Surrogate-model predictions

Crystal; Functional; Remark; Work of separation [J/m²]
tetragonal CuGaS₂(101)/tetragonal ZnGeP₂(101) interface; ML-estimated r2SCAN+rVV10; -; 0.98
cubic VN(100)/rhombohedral NaN₃(011̄2) interface; ML-estimated r2SCAN+rVV10; this method failed a lab check: work of separation; 0.58
Ta(110) coating on Na₂O(110) (antifluorite type); ML-estimated r2SCAN+rVV10; this method failed a lab check: a work of adhesion's change between two substrates; 1.91
cubic LaRu₂(100)/tetragonal Cu₂ZnSnS₄(100) interface; ML-estimated r2SCAN+rVV10; this method failed a lab check: work of separation; 2.97
cubic BaZrO₃(100)/hexagonal YSF(101̄0) interface; ML-estimated r2SCAN+rVV10; -; 0.6
TiN(001) coating on Ti-ended PbTiO₃(100) (tetragonal perovskite type); ML-estimated r2SCAN+rVV10; this method failed a lab check: a work of adhesion's change between two substrates; 1.84
hexagonal MoP(0001)/cubic Ca₃PN(110) interface; ML-estimated r2SCAN+rVV10; this method failed a lab check: work of separation; 1.36
hexagonal PdTe(101̄0)/cubic K₂SnCl₆(100) interface; ML-estimated r2SCAN+rVV10; this method failed a lab check: work of separation; 0.19
orthorhombic Cu₂SnTe₃(010)/hexagonal Hf(101̄1) interface; ML-estimated r2SCAN+rVV10; -; 2.43
orthorhombic Ir₂Si(001)/trigonal SiTe₂(011̄1) interface; ML-estimated r2SCAN+rVV10; -; 2.38
tetragonal CoPt(101)/cubic PdSb₂(111) interface; ML-estimated r2SCAN+rVV10; -; 2.48
cubic Ba₃SnO(110)/rhombohedral LaCuO₃(112̄0) interface; ML-estimated r2SCAN+rVV10; -; 1.96
Y(0001) coating on Li₃PO₄(110) (lithiophosphate type); ML-estimated r2SCAN+rVV10; this method failed a lab check: a work of adhesion's change between two substrates; 0.79
I4/mcm Co2B(211) on P21/c MoO2(010); ML-estimated r2SCAN+rVV10; -; 2
Pnma NiGe(001) on Pbam Ti9Se2(100); ML-estimated r2SCAN+rVV10; -; 4.09
cubic YH₂(110)/tetragonal MnAl(001) interface; ML-estimated r2SCAN+rVV10; -; 2.18